Surrogate-model predictions for known or invented materials (not first-principles results).

At the ML-r²SCAN+rVV10 shifted to the HSE06 gap level, rhombohedral Tl5BrF4 (R-3m) shows a birefringence at 589 nm of 0.029. According to ML-r²SCAN shifted to the HSE06 gap, orthorhombic CsTl2MgF5 (Immm) has a birefringence at 589 nm of 0.059. According to ML-r²SCAN+U shifted to the HSE06 gap, Rb4La2CuBr12Cl2 (P21/c) has a birefringence at 589 nm of 0.49. At the ML-r²SCAN+rVV10 shifted to the HSE06 gap level, monoclinic Cs3K2Cd3Br3Cl8 (P2_1) shows a birefringence at 589 nm of 0.0198. At the ML-r²SCAN shifted to the HSE06 gap level, orthorhombic Na3SbO(VO4)2 (P2_12_12_1) shows a birefringence at 589 nm of 0.042. At the ML-r²SCAN+U shifted to the HSE06 gap level, MnF3 (P21/c) shows a birefringence at 589 nm of 0.169. At the ML-r²SCAN shifted to the HSE06 gap level, trigonal AgSbTeO6 (P-31c) shows a birefringence at 589 nm of 0.068. At the ML-r²SCAN shifted to the HSE06 gap level, orthorhombic Y3VO7 (C222_1) shows a birefringence at 589 nm of 0.085. According to ML-r²SCAN+U+rVV10 shifted to the HSE06 gap, monoclinic Ce3Hf2Cu3Mo2Cl34 (P2/c) has a birefringence at 589 nm of 0.45. At the ML-r²SCAN+rVV10 shifted to the HSE06 gap level, orthorhombic Cs2SrRh2S4 (Fmmm) shows a birefringence at 589 nm of 0.84. According to ML-r²SCAN shifted to the HSE06 gap, tetragonal SrSiH2Cl2 (P4mm) has a birefringence at 589 nm of 0.169. At the ML-r²SCAN shifted to the HSE06 gap level, Ag2Cr2TiS6 (P-31m) shows a birefringence at 589 nm of 0.57. At the ML-r²SCAN+rVV10 shifted to the HSE06 gap level, triclinic C32H22CuN8O4Se4 (P1) shows a birefringence at 589 nm of 0.73. At the ML-r²SCAN shifted to the HSE06 gap+SOC level, tetragonal Sr4La2O (I4/mmm) shows a birefringence at 589 nm of 0.34. According to ML-r²SCAN+U shifted to the HSE06 gap, Ba2AgOF6 (Cc) has a birefringence at 589 nm of 1.21. According to ML-r²SCAN+rVV10 shifted to the HSE06 gap, monoclinic K2Be3Sn2S8 (Cm) has a birefringence at 589 nm of 0.109. According to ML-r²SCAN+rVV10 shifted to the HSE06 gap, triclinic Rb2VSe3 (P-1) has a birefringence at 589 nm of 0.62. At the ML-r²SCAN+rVV10 shifted to the HSE06 gap level, trigonal BaTlBi (P3m1) shows a birefringence at 589 nm of 0.70. At the ML-r²SCAN shifted to the HSE06 gap level, Sr2(CN2)F2 (C2/m) shows a birefringence at 589 nm of 0.34. At the ML-r²SCAN+rVV10 shifted to the HSE06 gap level, Sr3SiH2 (P6122) shows a birefringence at 589 nm of 0.47. According to ML-r²SCAN shifted to the HSE06 gap, KAg2BiS3 (P3m1) has a birefringence at 589 nm of 0.38. According to ML-r²SCAN shifted to the HSE06 gap+SOC, orthorhombic LiBaBiS3 (Pnma) has a birefringence at 589 nm of 0.42. At the ML-r²SCAN shifted to the HSE06 gap level, trigonal K2Bi2Ga2O7 (P-3m1) shows a birefringence at 589 nm of 0.060. At the ML-r²SCAN shifted to the HSE06 gap level, rhombohedral Na2SnUO6 (R3) shows a birefringence at 589 nm of 0.0146. According to ML-r²SCAN shifted to the HSE06 gap+SOC, As2TeSe2 (Pmn21) has a birefringence at 589 nm of 1.37. According to ML-r²SCAN+rVV10 shifted to the HSE06 gap, monoclinic NH4CH2NO2 (Cc) has a birefringence at 589 nm of 0.107. At the ML-r²SCAN+U shifted to the HSE06 gap level, RbCa2CoNi5F19 (P21212) shows a birefringence at 589 nm of 0.090. According to ML-r²SCAN+rVV10 shifted to the HSE06 gap, triclinic C13H21Cl2FO2Y (P-1) has a birefringence at 589 nm of 0.138. At the ML-r²SCAN shifted to the HSE06 gap level, monoclinic SiB4CP4 (Cm) shows a birefringence at 589 nm of 0.061. According to ML-r²SCAN+rVV10 shifted to the HSE06 gap, trigonal InGaThCl6 (P-31c) has a birefringence at 589 nm of 0.044. At the ML-r²SCAN shifted to the HSE06 gap level, tetragonal RbYC8O8 (P4/mcc) shows a birefringence at 589 nm of 0.237. At the ML-r²SCAN shifted to the HSE06 gap level, monoclinic NaCd2(CO3)2(OH) (P2_1/c) shows a birefringence at 589 nm of 0.120.